Machine-learning estimates, not calculations

GaSe (0001) [P-6m2]/Nd2O3 (0001) [P-3m1]
functional: estimated r2SCAN+rVV10
work of separation: 0.38 J/m^2

CuAu (101)/rhenium diboride-structured ReB2 (10−10) interface
functional: estimated r2SCAN+rVV10
remark: this method has passed no lab check, and failed one on pairs that react
work of separation: 3.34 J/m^2

Ti (0001)/δ-MoN-structured MoN (10−11) interface
functional: estimated r2SCAN+rVV10
remark: this method has passed no lab check, and failed one on pairs that react
work of separation: 5.39 J/m^2

P63/mmc Zr(10-10) on R-3m RbNdO2(10-14)
functional: estimated r2SCAN+rVV10
remark: this method failed a lab check: work of separation
work of separation: 1.28 J/m^2

Fe2B (101) [I4/mcm]/NiSi (011) [Pnma]
functional: estimated r2SCAN+rVV10
work of separation: 4.17 J/m^2

R-3m RbTmS2(10-11) on C2/m As2Te3(001)
functional: estimated r2SCAN+rVV10
work of separation: 0.49 J/m^2

Y2C3 (110) [I-43d]/YPt3 (110) [Pm-3m]
functional: estimated r2SCAN+rVV10
work of separation: 4.12 J/m^2

VNi3 (112) [I4/mmm]/MgI2 (01-11) [P-3m1]
functional: estimated r2SCAN+rVV10
remark: this method failed a lab check: work of separation
work of separation: 1.02 J/m^2

Pnma TlAgTe(100) on Pnna GeAsSe(001)
functional: estimated r2SCAN+rVV10
work of separation: 0.28 J/m^2

C2/m Hf2Te(001) on Pm-3m TiIr3(110)
functional: estimated r2SCAN+rVV10
work of separation: 3.2 J/m^2

Rh (001)/tugarinovite-structured WO2 (100) interface
functional: estimated r2SCAN+rVV10
remark: this method has passed no lab check, and failed one on pairs that react
work of separation: 2.41 J/m^2

HfSi (001) [Pnma]/FeNi3 (110) [Pm-3m]
functional: estimated r2SCAN+rVV10
work of separation: 3.53 J/m^2